{"formula": "Ti₃V₄N₈", "sg": "R3̄m, No. 166", "xc": "ML-r2SCAN meta-GGA", "G [GPa]": 196}